Machine-learning estimates, not calculations

V3Sn (110)/LaBi (100) by ML-estimated r2SCAN+rVV10 → ideal work of separation 2.11 J/m^2
P63/mmc Tc(10-11) on Fm-3m Al(111) by ML-estimated r2SCAN+rVV10 → ideal work of separation 4.74 J/m^2
Ir2Si (010)/Cu2HgGeS4 (110) by ML-estimated r2SCAN+rVV10 (remark: this method failed a lab check: work of separation) → ideal work of separation 1.8 J/m^2
Nb3Pt (110)/Cu2SiS3 (010) by ML-estimated r2SCAN+rVV10 (remark: this method failed a lab check: work of separation) → ideal work of separation 2.9 J/m^2
Mg2SiO4 (101)/Li3PO4 (101) by ML-estimated r2SCAN+rVV10 → ideal work of separation 1.66 J/m^2
Fm-3m YN(100) on P42/mnm TiO2(100) by ML-estimated r2SCAN+rVV10 → ideal work of separation 0.84 J/m^2
InPO4 (010)/BaSiO3 (001) by ML-estimated r2SCAN+rVV10 → ideal work of separation 0.8 J/m^2
Pm-3m NbIr3(111) on P6/mmm SrAg5(10-10) by ML-estimated r2SCAN+rVV10 → ideal work of separation 2.69 J/m^2
cubic La (110)/PrAlO3 (11-20) by ML-estimated r2SCAN+rVV10 (remark: this method failed a lab check: work of separation) → ideal work of separation 2.12 J/m^2
WSi2 (001)/SiO2 (100) (P41212) by ML-estimated r2SCAN+rVV10 (remark: this method failed a lab check: work of separation) → ideal work of separation 2.53 J/m^2
Pm-3m HoTl(110) on P21/m Pt6Si5(001) by ML-estimated r2SCAN+rVV10 → ideal work of separation 2.98 J/m^2
P63/mcm Sc5Ge3(10-10) on P-3m1 La2O2S(01-11) by ML-estimated r2SCAN+rVV10 (remark: this method failed a lab check: work of separation) → ideal work of separation 1.55 J/m^2
V2C (110)/LuRh2 (110) by ML-estimated r2SCAN+rVV10 → ideal work of separation 5.28 J/m^2
Pm-3m TiIr3(110) on Fm-3m Pt(111) by ML-estimated r2SCAN+rVV10 → ideal work of separation 4.68 J/m^2
In (110)/Zr3Te (110) by ML-estimated r2SCAN+rVV10 → ideal work of separation 2.93 J/m^2
Mn5Ge3 (10-10)/Pd3Sn (111) by ML-estimated r2SCAN+rVV10 → ideal work of separation 2.5 J/m^2
NbN (110)/Pt (001) interface by ML-estimated r2SCAN+rVV10 (remark: this method has passed no lab check, and failed one on pairs that react) → ideal work of separation 4.03 J/m^2
YGe (001)/Ti3O (0001) by ML-estimated r2SCAN+rVV10 → ideal work of separation 2.69 J/m^2
Ca4As2O (101)/ZnF2 (110) by ML-estimated r2SCAN+rVV10 → ideal work of separation 1.3 J/m^2
SrMoO4 (112)/Tl (0001) interface by ML-estimated r2SCAN+rVV10 (remark: this method failed a lab check: a work of adhesion's change between two substrates) → ideal work of separation 0.47 J/m^2
MgCO3 (10−14)/Rh (111) interface by ML-estimated r2SCAN+rVV10 (remark: this method failed a lab check: a work of adhesion's change between two substrates) → ideal work of separation 0.64 J/m^2
Os(0001) on TiAl-ended Ti3AlC(111) (antiperovskite structure) by ML-estimated r2SCAN+rVV10 (remark: this method has passed no lab check, and failed one on pairs that react) → ideal work of separation 5.76 J/m^2
Pnnm PtGe2(110) on R-3m RbTbS2(10-14) by ML-estimated r2SCAN+rVV10 (remark: this method failed a lab check: work of separation) → ideal work of separation 0.67 J/m^2
CuS2 (100)/PbClF (001) by ML-estimated r2SCAN+rVV10 (remark: this method failed a lab check: work of separation) → ideal work of separation 0.46 J/m^2